{"compound": "ordered BeGe0.5Si0.5P2", "space_group": "I-4", "system": "substitutional Ti impurity at the P site", "method": "ML-hybrid DFT (HSE06)", "remark": "further charges may be stable", "transition level above valence band (0/-1) [eV]": 1.15}